Estimates for ideal, clean interfaces

compound, method, remark, result
P63/mmc Sr(10-10) on P-6m2 MoC(11-20), surrogate r²SCAN+rVV10, -, work per unit area to separate the interface into two free surfaces 2.12 J m⁻²
tetragonal MnPd(001) on top of rhombohedral Pt2Te3(0001), surrogate r²SCAN+rVV10, -, work per unit area to separate the interface into two free surfaces 1.67 J m⁻²
monoclinic Ni3Sn4(100) on top of orthorhombic GeAsSe(001), surrogate r²SCAN+rVV10, this method failed a lab check: work of separation, work per unit area to separate the interface into two free surfaces 1.05 J m⁻²
cubic PrHg(100) on top of tetragonal Zr2Ni(211), surrogate r²SCAN+rVV10, -, work per unit area to separate the interface into two free surfaces 2.82 J m⁻²
orthorhombic ZrSi(111) on top of tetragonal Ta2Se(001), surrogate r²SCAN+rVV10, -, work per unit area to separate the interface into two free surfaces 0.76 J m⁻²
tetragonal BiOBr(001) on top of tetragonal SrZnF4(001), surrogate r²SCAN+rVV10, -, work per unit area to separate the interface into two free surfaces 0.46 J m⁻²
orthorhombic Zr3AlN(021) on top of orthorhombic GeAsSe(001), surrogate r²SCAN+rVV10, this method failed a lab check: work of separation, work per unit area to separate the interface into two free surfaces 2.14 J m⁻²
rhombohedral NiS(11-20) on top of tetragonal NbBO4(100), surrogate r²SCAN+rVV10, this method failed a lab check: work of separation, work per unit area to separate the interface into two free surfaces 0.96 J m⁻²
MoB(112)/Al(001) interface, surrogate r²SCAN+rVV10, "this method has passed no lab check, and failed one on pairs that react", reversible work per unit area to separate the interface into two free surfaces 3.15 J m⁻²
W(110) [Im-3m] on top of monoclinic ScTaO4(11-1), surrogate r²SCAN+rVV10, this method failed a lab check: work of separation, work per unit area to separate the interface into two free surfaces 1.86 J m⁻²
orthorhombic SrSnO3(010) on top of cubic BaO(100), surrogate r²SCAN+rVV10, -, work per unit area to separate the interface into two free surfaces 2.69 J m⁻²
cubic Al(100) on top of orthorhombic In4Se3(010), surrogate r²SCAN+rVV10, this method failed a lab check: work of separation, work per unit area to separate the interface into two free surfaces 0.5 J m⁻²
cubic HfW2(100) on top of orthorhombic IrSi(011), surrogate r²SCAN+rVV10, -, work per unit area to separate the interface into two free surfaces 4.79 J m⁻²
Imm2 Cu2SnTe3(010) on P42/mnm SnO2(101), surrogate r²SCAN+rVV10, this method failed a lab check: work of separation, work per unit area to separate the interface into two free surfaces 0.61 J m⁻²
cubic ScAl3(110) on top of orthorhombic LiC(101), surrogate r²SCAN+rVV10, this method failed a lab check: work of separation, work per unit area to separate the interface into two free surfaces 0.88 J m⁻²
tetragonal CdSnP2(101) on top of cubic GaSb(110), surrogate r²SCAN+rVV10, -, work per unit area to separate the interface into two free surfaces 0.92 J m⁻²
CoAl(110) on ZnO(10−10) (wurtzite structure), surrogate r²SCAN+rVV10, this method failed a lab check: a work of adhesion's change between two substrates, reversible work per unit area to separate the interface into two free surfaces 1.64 J m⁻²
cubic Mo3Ga(110) on top of orthorhombic Nb2C(100), surrogate r²SCAN+rVV10, -, work per unit area to separate the interface into two free surfaces 5.05 J m⁻²
cubic TaIr3(100) on top of tetragonal BaHCl(101), surrogate r²SCAN+rVV10, this method failed a lab check: work of separation, work per unit area to separate the interface into two free surfaces 1.45 J m⁻²
hexagonal Ti(0001) on top of cubic LiZn(110), surrogate r²SCAN+rVV10, -, work per unit area to separate the interface into two free surfaces 2.8 J m⁻²
Pm-3m TiRu(100) on Fddd RuAl2(001), surrogate r²SCAN+rVV10, this method failed a lab check: work of separation, work per unit area to separate the interface into two free surfaces 3.9 J m⁻²
Fd-3m LuRh2(100) on I4/mmm NbGa3(001), surrogate r²SCAN+rVV10, -, work per unit area to separate the interface into two free surfaces 3.94 J m⁻²
I4/mcm Mo5Si3(110) on P63/mmc CuS(0001), surrogate r²SCAN+rVV10, -, work per unit area to separate the interface into two free surfaces 3.14 J m⁻²
orthorhombic NiFe2O4(100) [spinel (110)] on top of orthorhombic RbO(001), surrogate r²SCAN+rVV10, -, work per unit area to separate the interface into two free surfaces 0.7 J m⁻²